Machine-learning estimates, not calculations

Q: What does ML-HSE06 give for substitutional Mg on the Si sublattice paired with a F_i interstitial in 4H-SiC (space group P63mc)?
A: The binding energy (attraction positive) for Mg_Si(-2) + F_i(-1) → Mg_Si–F_i(-3) is -0.52 eV.

Q: What does surrogate HSE06 give for Ga at a site normally held by O in the first coordination shell of one Ga atom in place of a host Zr atom in monoclinic ZrO2?
A: The binding energy (positive if they attract) (Ga_O(0) + Ga_Zr(-1) → Ga_O–Ga_Zr(-1)) is 1.46 eV.

Task: estimate the surrogate HSE06 result for Ba substituting for Zn next to the K interstitial in crystalline InGaZnO4, with Ga and Zn ordered in rows.
Answer: reaction energy gain for Ba_Zn(0) + K_i(+1) → Ba_Zn–K_i(+1) 0.16 eV

Task: estimate the ML-estimated HSE06 result for the nearest-neighbour configuration of an interstitial Mn atom and a vacancy left by a missing Y atom in cubic Y2O3.
Answer: pair binding energy (v_Y(-3) + Mn_i(+1) → v_Y–Mn_i(-2)) 2.47 eV

Task: estimate the surrogate HSE06 result for the Hf_Si-In_Si complex in beta-Si3N4 (space group P63/m).
Answer: complex binding energy for total charge +1 0.14 eV

Q: What does ML-predicted HSE06 give for a Cu_i interstitial paired with interstitial nitrogen in diamond-cubic Ge (space group Fd-3m)?
A: The complex binding energy for total charge +1 is 0.59 eV.

Q: What does ML-estimated HSE06 give for Re on Si's site next to a vacancy of N in orthorhombic Si2N2O?
A: The neutral binding energy is 2.82 eV.

Q: What does ML-predicted HSE06 give for a complex of one Y atom in place of a host Hf atom and an interstitial Li atom at nearest-neighbour separation in polar orthorhombic HfO2?
A: The energy released by the reaction Y_Hf(0) + Li_i(+1) → Y_Hf–Li_i(+1) is 0.14 eV.